monolayer WSSe (Se side down) on Pd(100) was studied in ML-r2SCAN+rVV10, where its work of adhesion W_adh for rigid separation equals 1.32 J/m².
the Ca-Y-Zn-In compound Ca8Y4Zn3In9 (P2/m, monoclinic) was studied in ML-DFT (r2SCAN), where its estimated energy gap equals 0.00 eV.
Within ML-HSE06 + SOC, Hg0.5Cd0.5Se/In0.5Ga0.5As0.25Sb0.75 on GaSb(110) (remark: this method failed a lab check) is found to have a valence band offset Ev(Hg0.5Cd0.5Se) − Ev(In0.5Ga0.5As0.25Sb0.75) of -0.98 eV.
Within ML-r2SCAN+rVV10 with HSE06 band edges, rhombohedral Sb2Te2Se(0001) deposited on orthorhombic lead zirconate (011) is found to have a valence band offset Ev(Sb2Te2Se) − Ev(PbZrO3) of 1.75 eV.
Within ML-r2SCAN+rVV10 with HSE06 band edges, cubic cobalt disilicide (110) on a cubic ScAuSn(110) substrate (remark: this method failed a lab check) is found to have an Ec − EF at the interface of 0.21 eV.
Within ML-r2SCAN+rVV10 with HSE06 band edges, Co replacing Mo (CoMo) in ruthenium molybdenum sulfide RuMoS4 (P-6m2, hexagonal) (remark: further charges may be stable) is found to have a charge-state transition level (0/+1) referenced to the VBM of 0.23 eV.
the tungsten silver sulfide W3AgS5 (Cmc21, orthorhombic) was studied in ML-r2SCAN+rVV10, where its shear modulus equals 41.8 GPa.
Ag2InCd15Li6Ba5 (I4/mcm, tetragonal) was studied in ML-DFT (r2SCAN) (remark: without LO-TO splitting), where its highest phonon wavenumber at q = 0 (without LO–TO splitting) equals 289 cm-1.
Within ML-DFT (r2SCAN), an Ir3Sn electrode on silica (remark: a learned potential made the glass) is found to have a work of adhesion Wad for rigid separation of 0.23 J/m².
Within an ML model of a dielectric-dependent hybrid + SOC, the lead titanate/YAl0.75Sc0.25O3 interface on LSAT(001) (remark: this method failed a lab check) is found to have a valence band offset Ev(PbTiO3) − Ev(YAl0.75Sc0.25O3) of 1.46 eV.
Within an ML model of a learned potential, amorphous Ga9Ge8Te83 is found to have a density of 5.50 g cm⁻³.
Within ML-HSE06 + SOC, the AlAs0.625Sb0.375/Hg0.6875Zn0.3125S0.75Se0.25 interface on InP(001) (remark: this method failed a lab check) is found to have a conduction band offset Ec(Hg0.6875Zn0.3125S0.75Se0.25) − Ec(AlAs0.625Sb0.375) of -1.29 eV.
Within ML-hybrid DFT (HSE06), the lanthanum silver sulfide LaAg5S4 (C2/m, monoclinic) is found to have a high-frequency relative permittivity of 7.20.
Within ML-hybrid DFT (HSE06), Eu6SeO12 (R-3, rhombohedral) is found to have an estimated energy gap of 2.69 eV.
amorphous Al70B22Zr8 was studied in ML-DFT (r2SCAN) (remark: a learned potential made the glass), where its density equals 3.67 g cm⁻³.
Within ML-r2SCAN with hybrid band edges, amorphous Si0.7Ta0.3O1.31P0.56 on GaN (remark: a learned potential made the glass; this method failed a lab check) is found to have a conduction band discontinuity (Si0.7Ta0.3O1.31P0.56 relative to GaN) of 2.20 eV.
C49 zirconium disilicide (010) on top of hexagonal ruthenium(0001) was studied in ML-r2SCAN+rVV10 (remark: this method failed a lab check), where its work per unit area to separate the interface into two free surfaces equals 5.08 J/m².
the Ca-La-Zr-Bi compound Ca2LaZrBi4 (P2/m, monoclinic) was studied in ML-r2SCAN+rVV10, where its estimated energy gap equals 0.00 eV.
Within an ML model of a learned potential, amorphous 44Y2O3-34Al2O3-22Ta2O5 (mol%) is found to have a density of 5.41 g cm⁻³.
Within ML-r2SCAN+rVV10, KNaSi2O5 (P21/c) is found to have an isotropic average of the lattice thermal conductivity tensor at 300 K without isotopic disorder (phonon Boltzmann equation, r2SCAN meta-GGA) of 2.11 W m⁻¹ K⁻¹.
amorphous Sb35As17Se48 was studied in ML-r2SCAN+rVV10 (remark: a learned potential made the glass), where its energy of formation equals -0.10 eV per atom.
Within an ML model of a calculation of effective masses (r2SCAN on HSE06's structure, without spin-orbit coupling), the strontium chromium oxide Sr3CrO6 (P21/c, monoclinic) is found to have an average hole effective mass of 4.9 m_0.
A neutral Ti vacancy (VTi) in sodium titanium oxide NaTi5O4 (R-3m, rhombohedral) (Ti-rich regime) was studied in ML-DFT (r2SCAN), where its E_form equals 1.70 eV.
Within ML-DFT (r2SCAN), Au and Te on each other's sites in AuSnTe (P213) (charge: 0) is found to have an energy required to interchange two atoms on nearby lattice sites of 1.54 eV.
Within ML-DFT (r2SCAN), the cadmium nickel germanide CdNiGe3 (I4mm, tetragonal) (remark: without LO-TO splitting) is found to have a highest phonon wavenumber at q = 0 (without LO–TO splitting) of 257 cm-1.
amorphous Ta0.86Sc0.14O1.897N0.309 was studied in ML-r2SCAN+rVV10 (remark: a learned potential made the glass), where its density equals 7.68 g cm⁻³.
Within ML-DFT (r2SCAN), the (1 1 0) surface plane of Y-Sc-Mg compound YSc2Mg8 (C2/m, monoclinic) is found to have a WF of 3.53 eV.
the yttrium fluoride (111)–ruthenium(0001) interface was studied in ML-r2SCAN+rVV10 (remark: this method failed a lab check), where its reversible work per unit area to separate the interface into two free surfaces equals 0.75 J/m².
Sr3W on amorphous Al2O3 was studied in ML-DFT (r2SCAN) (remark: a learned potential made the glass), where its work of adhesion Wad for rigid separation equals 2.55 J/m².
(Ra,Zr)Ox-inserted amorphous SiO2/HfO2 (inserted cations: 50% Ra, 50% Zr) was studied in ML-DFT (r2SCAN) (remark: a learned potential made the glass; this method failed a lab check; the HfO2 is largely crystalline), where its ΔVth equals -0.739 V.
O replacing N (ON) in SrCN2 (R-3m, rhombohedral) (at the chemical potential limit most favorable to the defect) was studied in ML-r2SCAN with HSE06 band edges (remark: further charges may be stable), where its formation energy for EF in the middle of the band gap equals 1.64 eV.
Within ML-r2SCAN+U, TcCoAs2O6 (C2/c, monoclinic) (300 K) is found to have an isotopically pure lattice thermal conductivity of 4.7 W m⁻¹ K⁻¹.